Machine-learning estimates, not calculations

P-6m2 molybdenum monocarbide (10-10) on a C2/m alumina(100) substrate; surrogate r2SCAN+rVV10 (remark: this method failed a lab check: work of separation); ideal work of separation (W<sub>sep</sub>): 1 J m-2
R-3m bismuth selenide (0001) on a P6<sub>3</sub>/mmc molybdenum disulfide (0001) substrate; surrogate r2SCAN+rVV10; ideal work of separation (W<sub>sep</sub>): 0.2 J m-2
I4/mmm Ba2ZrO4(001) on I4/mmm Sr4P2O(001); surrogate r2SCAN+rVV10; ideal work of separation (W<sub>sep</sub>): 0.8 J m-2
P2<sub>1</sub>3 PdGa(100) on a Pnma Sr<sub>3</sub>GeO(010) substrate; surrogate r2SCAN+rVV10 (remark: this method failed a lab check: work of separation); ideal work of separation (W<sub>sep</sub>): 1.5 J m-2
Fm-3m lithium sulfide (111) on a Fm-3m hafnium oxide (110) substrate; surrogate r2SCAN+rVV10; ideal work of separation (W<sub>sep</sub>): 1.4 J m-2
Cmcm zirconium disilicide (021) on an I-42d CuBSe<sub>2</sub>(101) substrate; surrogate r2SCAN+rVV10 (remark: this method failed a lab check: work of separation); ideal work of separation (W<sub>sep</sub>): 1.3 J m-2
Fm-3m cobalt disilicide (110) on a Fd-3m LaRh<sub>2</sub>(100) substrate; surrogate r2SCAN+rVV10; ideal work of separation (W<sub>sep</sub>): 3.7 J m-2
Pnma hafnium monosilicide (001) on a P4<sub>1</sub>2<sub>1</sub>2 tellurium dioxide (110) substrate; surrogate r2SCAN+rVV10 (remark: this method failed a lab check: work of separation); ideal work of separation (W<sub>sep</sub>): 2 J m-2
P6/mmm BaAg<sub>5</sub>(10-10) on a Fm-3m potassium chloride (100) substrate; surrogate r2SCAN+rVV10 (remark: this method failed a lab check: work of separation); ideal work of separation (W<sub>sep</sub>): 0.4 J m-2
Pm-3m SrHg(100) on a P6<sub>3</sub>/mmc tungsten disulfide (0001) substrate; surrogate r2SCAN+rVV10 (remark: this method failed a lab check: work of separation); ideal work of separation (W<sub>sep</sub>): 1.3 J m-2
R3m InSe(0001) on Fm-3m Rb2O(100); surrogate r2SCAN+rVV10; ideal work of separation (W<sub>sep</sub>): 0.3 J m-2
P6<sub>3</sub>/mmc manganese arsenide (10-10) on a Pm-3m SrTl(110) substrate; surrogate r2SCAN+rVV10; ideal work of separation (W<sub>sep</sub>): 1.3 J m-2
C2/m tantalum diantimonide (20-1) on a P3<sub>1</sub>21 tellurium(10-10) substrate; surrogate r2SCAN+rVV10 (remark: this method failed a lab check: work of separation); ideal work of separation (W<sub>sep</sub>): 0.5 J m-2
Fm-3m LaMg3(110) on Pna21 CdP2(100); surrogate r2SCAN+rVV10 (remark: this method failed a lab check: work of separation); ideal work of separation (W<sub>sep</sub>): 1.3 J m-2
Cmc21 Cs2Se3(010) on R-3m NaInSe2(10-14); surrogate r2SCAN+rVV10; ideal work of separation (W<sub>sep</sub>): 0.3 J m-2
I213 Hg3S2Cl2(100) on F-43m SiC(110); surrogate r2SCAN+rVV10; ideal work of separation (W<sub>sep</sub>): 1.7 J m-2
Pm-3m TbZn(100) on a Pnma Ba<sub>3</sub>GeO(010) substrate; surrogate r2SCAN+rVV10 (remark: this method failed a lab check: work of separation); ideal work of separation (W<sub>sep</sub>): 1.4 J m-2
Fm-3m calcium(110) on a C2/m Hf<sub>2</sub>Te(001) substrate; surrogate r2SCAN+rVV10; ideal work of separation (W<sub>sep</sub>): 1.1 J m-2
Pm-3m ZrRu(111) on a R-3c alumina(0001) substrate; surrogate r2SCAN+rVV10 (remark: this method failed a lab check: work of separation); ideal work of separation (W<sub>sep</sub>): 3.4 J m-2
Pm-3m CoGa(111) on a Pm-3m TmTl(111) substrate; surrogate r2SCAN+rVV10; ideal work of separation (W<sub>sep</sub>): 3.1 J m-2
P4/mmm platinum manganese (001) on a Fm-3m calcium fluoride (110) substrate; surrogate r2SCAN+rVV10 (remark: this method failed a lab check: work of separation); ideal work of separation (W<sub>sep</sub>): 0.9 J m-2
Fm-3m thorium mononitride (110) on a Pnnm chromium tetraboride (001) substrate; surrogate r2SCAN+rVV10; ideal work of separation (W<sub>sep</sub>): 2.6 J m-2
cerium(111) bonded to titanium monosilicide (110); surrogate r2SCAN+rVV10 (remark: this method has passed no lab check, and failed one on pairs that react); separation work: 2.5 J m-2
Pa-3 MgTe2(100) on I41/a CaMoO4(112); surrogate r2SCAN+rVV10; ideal work of separation (W<sub>sep</sub>): 0.6 J m-2
Im-3m chromium(110) on an I4/mmm TiGa<sub>3</sub>(112) substrate; surrogate r2SCAN+rVV10; ideal work of separation (W<sub>sep</sub>): 3.4 J m-2
P3121 Te(10-10) on I-42d ZnGeP2(110); surrogate r2SCAN+rVV10; ideal work of separation (W<sub>sep</sub>): 0.5 J m-2
Fm-3m sodium fluoride (100) on a Pnma strontium stannate (001) substrate; surrogate r2SCAN+rVV10; ideal work of separation (W<sub>sep</sub>): 0.6 J m-2
Fm-3m ThN(100) on C2/m NbSb2(10-1); surrogate r2SCAN+rVV10; ideal work of separation (W<sub>sep</sub>): 1.7 J m-2
P-42<sub>1</sub>c Pd<sub>4</sub>Se(001) on a Cmcm LaRh(010) substrate; surrogate r2SCAN+rVV10; ideal work of separation (W<sub>sep</sub>): 3.1 J m-2
Fm-3m lutetium monosulfide (100) on a Fm-3m magnesium oxide (100) substrate; surrogate r2SCAN+rVV10 (remark: this method failed a lab check: work of separation); ideal work of separation (W<sub>sep</sub>): 0.4 J m-2
Fm-3m hafnium carbide (100) on a C2/c gadolinium niobate (010) substrate; surrogate r2SCAN+rVV10 (remark: this method failed a lab check: work of separation); ideal work of separation (W<sub>sep</sub>): 1.3 J m-2
K(110) on Pt-ended PtCoO2(0001) (delafossite structure); surrogate r2SCAN+rVV10 (remark: this method has passed no lab check, and failed one on pairs that react); separation work: 1.8 J m-2